Values estimated by a neural network for known or invented materials

AcMgSc₅O₁₀ in Cmcm, orthorhombic | ML-r2SCAN meta-GGA | K0 162 GPa
Mg₃Rh₂PtZn₃ in P-62m, hexagonal | ML-r2SCAN meta-GGA | K0 119 GPa
LaO5Ga7 in Imm2 | ML-r2SCAN meta-GGA | K0 74 GPa
Na₂Al₂TiSi₃O₁₂ in P1, triclinic | ML-r2SCAN meta-GGA | K0 94 GPa
Rb2Ra2Ca2Ti2O9 in I4/m | ML-r2SCAN meta-GGA | K0 71 GPa
Ba₂PO₃N in Pnma, orthorhombic | ML-r2SCAN meta-GGA | K0 79 GPa
Mg₈Ga₂Ni in Immm, orthorhombic | ML-r2SCAN meta-GGA | K0 50.8 GPa
In3NiO in Pm | ML-r2SCAN meta-GGA | K0 73 GPa